Estimated by a model fitted to DFT

According to ML-HSE06, the Zr_Ga-Cu_i pair in beta-Ga2O3 (C2/m) has a binding energy of the +3 complex of -0.74 eV.

At the surrogate HSE06 level, interstitial Fe with charge 0 in Al2O3 (C2/m) (θ-phase) shows an energy barrier for diffusion (excluding formation) of 0.14 eV.

At the ML-predicted HSE06 level, a complex of the Si monovacancy and the F_Si substitutional defect at nearest-neighbour separation in 4H-SiC shows a binding energy (positive if they attract) (Fermi level at mid-gap) of 2.13 eV.

At the estimated HSE level, the complex formed by an interstitial fluorine atom and an interstitial vanadium atom in alpha-quartz silicon dioxide shows a complex binding energy for F_i^-1 + vanadium_i^-1 -> (F_i–vanadium_i)^-2 (energy released on pairing) of -0.32 eV.

According to estimated HSE06, a Si substitutional on Hf complexed with interstitial vanadium in ferroelectric orthorhombic HfO2 has a pair binding energy (neutral defects, isolated defects minus complex) of 1.26 eV.

At the ML-estimated HSE06 level, Ba occupying one Si site directly beside Sn on the Si sublattice in beta-Si3N4 (remark: shallow levels aren't counted) shows a +2/+1 level, VBM-referenced of 0.07 eV.

According to ML-HSE06, the Ta-on-Ge substitution as a nearest neighbour of the P-on-Ge substitution in quartz-type GeO2 has a binding energy (attraction positive) for P_Ge(+1) + Ta_Ge(0) → P_Ge–Ta_Ge(+1) of 0.41 eV.

At the estimated r2SCAN level, Hf interstitial in charge state +2 in garnet Y3Al5O12 shows a hopping barrier for long-range diffusion of 1.37 eV.

According to ML-r2SCAN, the +2 state of Ti_int in BAs (F-43m) (zinc-blende) has a migration barrier of 2.51 eV.

According to estimated HSE06, a nearest-neighbor pair of Sr in place of one La atom and a Re_La substitution in A-type La2O3 (remark: shallow levels aren't counted) has a ε(-3/-4) above the valence band maximum of 5.13 eV.

According to estimated r2SCAN, Fe migration by the interstitial mechanism in BeO (P63mc) (wurtzite, charge +3) has a kinetic barrier to long-range diffusion of 1.7 eV.

At the estimated HSE06 level, the interstitial Hf atom in the +2 charge state in Si (diamond-cubic) shows a hopping barrier for long-range diffusion of 2.03 eV.

At the ML-HSE06 level, interstitially diffusing Ti [+1] in ZrO2 (P21/c) (monoclinic) shows a diffusion barrier of 2.72 eV.

At the ML-HSE06 level, the nearest-neighbour configuration of La on the Al sublattice and Fe substituting for Al in wurtzite AlN (remark: shallow levels aren't counted) shows a transition level for +1/0 relative to the VBM of 0.79 eV.

According to ML-predicted HSE06, the Zn_Ti substitutional defect and a single Mn atom replacing Ti side by side in rutile TiO2 (P42/mnm) has a binding energy, neutral complex from neutral partners of 0.52 eV.

According to ML-predicted HSE06, Be on the Ga site paired with Ga in place of one O atom in InGaZnO4 (P2/m) (an ordered alloy) has a binding energy of the +4 complex of 3.99 eV.